Machine-learning estimates, not calculations

Formula, Theory, Remark, Work of separation W_sep [J/m²]
LaMg(100)/Ru(10-10) stack, ML-estimated r²SCAN+rVV10, -, 3.65
Fm-3m NbC(100) on P4/mmm FePt(001), ML-estimated r²SCAN+rVV10, -, 3.65
Im-3m Mo(100) on Pnnm RuAs2(101), ML-estimated r²SCAN+rVV10, this method failed a lab check: work of separation, 4.2
V3Sb(110)/SrPd2(110) stack, ML-estimated r²SCAN+rVV10, -, 3.64
PtCoO2(11−20) (delafossite structure)–Co(0001) interface, ML-estimated r²SCAN+rVV10, "this method has passed no lab check, and failed one on pairs that react", 3.13
P63/mmc Tl(10-10) on R-3m LiCoO2(10-14), ML-estimated r²SCAN+rVV10, this method failed a lab check: work of separation, 0.76
Co2FeAl(111)/TbZn(110) stack, ML-estimated r²SCAN+rVV10, -, 3.72
Ti2O3(0001)/GaSe(0001) [P63/mmc] stack, ML-estimated r²SCAN+rVV10, this method failed a lab check: work of separation, 0.81